These calculated values have been blurred a little, so none is exact.

The approximate r²SCAN+rVV10 with HSE06 band edges result for the electron barrier from the lower sheet into the upper of BiOBr on BiTeCl is 0.82 eV.
For ZrNBr on phosphorene, the electron barrier from the lower sheet into the upper expected from approximate r²SCAN+rVV10 with HSE06 band edges is -0.85 eV.
The entry for a bilayer with GeI2 on top of BiClTe records the approximate r²SCAN+rVV10 with HSE06 band edges electron barrier from the lower sheet into the upper as 0.89 eV.
For a bilayer with MoxW1−xS2 (x = 0.25) on top of HfSSe, approximate r²SCAN+rVV10 with HSE06 band edges gives the electron barrier from the lower sheet into the upper as about 0.8 eV.
According to approximate r²SCAN+rVV10 with HSE06 band edges, the electron barrier from the lower sheet into the upper for a bilayer with MoxW1−xS2 (x = 0.25) on top of SnS equals about -0.40 eV.
[approximate r²SCAN+rVV10 with HSE06 band edges] The electron barrier from the lower sheet into the upper for BiBrTe on SnS2 is 0.50 eV.
Approximate r²SCAN+rVV10 with HSE06 band edges | a bilayer with Cu2WS4 on top of HfSe3 | electron barrier from the lower sheet into the upper | about 0.32 eV
